Surrogate-model predictions

crystal, theory, remark, interface separation energy [J/m2]
Cu3Au(110)/MnPd(001), ML-predicted r2SCAN+rVV10, -, 2.99
TaB(111)/RbLaSe2(11-20), ML-predicted r2SCAN+rVV10, this method failed a lab check: work of separation, 1.14
LaPd3(100)/HfGe2(010), ML-predicted r2SCAN+rVV10, -, 3.31
V2AlC(0001)/CuPN2(100), ML-predicted r2SCAN+rVV10, this method failed a lab check: work of separation, 3.75
PtAl(110)/ScPt(110), ML-predicted r2SCAN+rVV10, -, 3.21
Fm-3m Ir(110) on R-3m NaYS2(10-14), ML-predicted r2SCAN+rVV10, this method failed a lab check: work of separation, 2.32
CuGaS2(101)/MgGeO3(11-1), ML-predicted r2SCAN+rVV10, -, 0.61
Nb(111)/tetragonal PbTiO3(100), ML-predicted r2SCAN+rVV10, this method failed a lab check: work of separation, 2.77
Ni3Sn4(20-1)/PtIn2(111), ML-predicted r2SCAN+rVV10, -, 1.61
Fm-3m YH2(110) on Im-3m Nb(110), ML-predicted r2SCAN+rVV10, -, 2.03
ZrNi3(10-10)/SrTl(110), ML-predicted r2SCAN+rVV10, -, 2.46
P6/mmm LaCu2(0001) on Im-3m Na(110), ML-predicted r2SCAN+rVV10, -, 1.3